A machine-learned model estimated all of the following values to approximate the stated functional; they are not calculations or measurements. Some random noise has been added.

Note on the interface between TiAl(101) and Ti-ended Ti5Si3(10-11) (Mn5Si3 structure) containing Cr at an areal density of 12.3 nm^-2 (remark: not checked against measurements): relaxed separation energy per unit area with ML-predicted r2SCAN is about 3.8 J/m2.
Question: For La(111) deposited over 11.4 H atoms per square nanometre on Al-ended Ti3AlC2(0001) (312 MAX structure) (remark: not checked against measurements), what is the relaxed work of separation in ML-predicted r2SCAN? Answer: about 1.8 J/m2.
Within the ML-predicted r2SCAN approximation, the relaxed work of separation (impurity left on the energetically preferred surface) for Ta(110) deposited over P at 0.89 monolayer coverage on tetragonal zirconia-type ZrO2(101) (remark: not checked against measurements) takes the value 0.4 J/m².
With exchange and correlation described by ML-predicted r2SCAN+rVV10, the work of separation after relaxation for an overlayer of Sn(100) on SnO2(101) (rutile structure) with Cr at an areal density of 6.4 nm^-2 at the buried interface (remark: this method failed a lab check: a work of adhesion's change between two substrates) is 1.0 J/m2.
If you need the relaxed work of adhesion for the CuAu(101)-on-anti-CdI2-type Nb2C(01-11) interface carrying 7.5 F atoms per square nanometre (remark: this method has passed no lab check, and failed one on pairs that react), ML-predicted r2SCAN+rVV10 gives 0.4 J/m².
Next is a film of Al(001) on HfC(110) (rock salt structure) with 4.4e14 atoms/cm² of N at the interface (remark: not checked against measurements), where ML-predicted r2SCAN puts the impurity-modified work of separation at about 2.7 J/m2.
We report the ML-predicted r2SCAN impurity-modified work of separation for the NiAl(110)/Al-ended 211 MAX-type Ti2AlC(0001) boundary decorated with Zr impurities at 5.6e14 cm⁻² (remark: not checked against measurements) as 2.2 J/m².
We consider the Sr(001)-on-Ti-ended TiB2(0001) (aluminium diboride structure) interface carrying N at a dose of 9.9e14 cm^-2 (remark: this method has passed no lab check, and failed one on pairs that react), for which the ML-predicted r2SCAN+rVV10 relaxed film-substrate work of separation is about 2.5 J/m2.
